Estimates, from a fitted model

Table. ML-estimated thermal conductivity [W/(m K)].
Sc0.76Yb1.24Si2O7: 4.27
Li2Ge2S5: 2.55
Zn0.84Be0.16Se: 4.67
BiGaRb: 1.52
Dy2Tl5Bi3Te10: 0.59
AgMo6Se7: 1.51
Ba3Ru2O7: 2.32
Hf6Si5: 18.3
Rb2Ga2Co2O7: 2.82
KAsSnS4: 0.98
LaEuCrBO6: 4.00
HoSeFO3: 1.98
Dy2AgBiSeO4: 1.07
NaAg3Se2 (C2/m): 0.357
Rb3GdAs2S8: 0.90
ZrRuSb: 9.3
SeS2.94O0.06: 1.60
LiMnBi: 4.00
NaPrS2: 2.54
La4MgTe7: 0.81
Sb1.8Bi0.2256Nd0.0144O2.96: 1.33
AgSn0.83Bi0.17Se2: 0.384
AlCd2AgSe4: 0.97
In2Si2S7: 1.60
Cs3Bi2Br6Cl3: 0.220
Y0.99VNd0.01O4: 9.4
Al0.97Tl0.03N: 37.3
KGaSn4: 12.4
Ta4ZnS8: 2.16
Er2Te2O7 (C2/c): 1.89
Ho6ZnTeS9: 1.32
Ba3CaS4: 2.79